Ti$_{5}$Sn$_{3}$ in contact with CdSe (10$\bar{1}$0) | ML-r2SCAN meta-GGA | interface energy -0.2 J/m²